Surrogate-model predictions

With ML-predicted r2SCAN+rVV10, we obtain for V<sub>3</sub>B<sub>4</sub>(110) [Immm]/Bi<sub>2</sub>Te<sub>3</sub>(0001) [R-3m] (remark: this method failed a lab check: work of separation) a work of separation of 1.15 J/m².
With ML-predicted r2SCAN+rVV10, we obtain for R-3m Bi(0001) on P63/mmc Ta3AlC2(0001) a work of separation of 1.43 J/m².
With ML-predicted r2SCAN+rVV10, we obtain for TbMg(100) [Pm-3m]/Au(100) [Fm-3m] a work of separation of 3.36 J/m².
With ML-predicted r2SCAN+rVV10, we obtain for MoO<sub>2</sub>(100) [P4<sub>2</sub>/mnm]/SrCO<sub>3</sub>(100) [Pnma] (remark: this method failed a lab check: work of separation) a work of separation of 1.11 J/m².
Calculations on Rh(111) [Fm-3m]/Ta<sub>3</sub>Al<sub>2</sub>C(110) [P4<sub>1</sub>32] with ML-predicted r2SCAN+rVV10 yield a work of separation of 5.26 J/m².
With ML-predicted r2SCAN+rVV10, we obtain for V<sub>3</sub>Si(100) [Pm-3n]/Pd(100) [Fm-3m] a work of separation of 4.72 J/m².
With ML-predicted r2SCAN+rVV10, we obtain for PrPt<sub>2</sub>(111) [Fd-3m]/PaIr<sub>3</sub>(100) [Pm-3m] a work of separation of 4.55 J/m².
Calculations on PtGe(001) [Pnma]/ZrRu(100) [Pm-3m] with ML-predicted r2SCAN+rVV10 yield a work of separation of 3.65 J/m².
With ML-predicted r2SCAN+rVV10, we obtain for LuMg(100) [Pm-3m]/YNi<sub>2</sub>(100) [Fd-3m] a work of separation of 3.32 J/m².
Calculations on Ti<sub>3</sub>Al(0001) [P6<sub>3</sub>/mmc]/Ti<sub>2</sub>AlN(0001) [P6<sub>3</sub>/mmc] with ML-predicted r2SCAN+rVV10 yield a work of separation of 4.88 J/m².
With ML-predicted r2SCAN+rVV10, we obtain for Rh(100) [Fm-3m]/Cu<sub>2</sub>ZnSnS<sub>4</sub>(100) [I-4] (remark: this method failed a lab check: work of separation) a work of separation of 2.87 J/m².
With ML-predicted r2SCAN+rVV10, we obtain for Pnma Fe3C(010) on Pm-3m PrB6(111) a work of separation of 3.15 J/m².
Calculations on Cd(0001) [P6<sub>3</sub>/mmc]/Cu<sub>6</sub>Sn<sub>5</sub>(001) [C2/c] with ML-predicted r2SCAN+rVV10 yield a work of separation of 1.4 J/m².
With ML-predicted r2SCAN+rVV10, we obtain for Co<sub>2</sub>FeAl(100) [Fm-3m]/Ca<sub>2</sub>Ge(001) [Pnma] (remark: this method failed a lab check: work of separation) a work of separation of 2.39 J/m².
Calculations on Ti<sub>6</sub>Ge<sub>5</sub>(010) [Ibam]/Hf<sub>5</sub>Si<sub>3</sub>(10-10) [P6<sub>3</sub>/mcm] with ML-predicted r2SCAN+rVV10 yield a work of separation of 4.62 J/m².
Calculations on Sc(0001) on N-ended Ti3AlN(111) (antiperovskite structure) with ML-predicted r2SCAN+rVV10 (remark: this method has passed no lab check, and failed one on pairs that react) yield a work of separation of 3.8 J/m².